Estimates, from a fitted model

For each compound: ML-estimated phononic thermal conductivity [W/(m K)]; ML-estimated mean atomic volume [Å^3]
ScCuSb: 5.1 19.20
RbAgS: 0.92 27.3
PdIn6Gd2O8: 4.34 15.89
Pr2.6Eu0.4TaO7: 1.53 14.35
FeOSb: 7.8 14.50
GeBi3SbSe7: 0.61 27.0
InCd2AgS4: 1.81 24.7
PdTaSb6: 1.42 24.2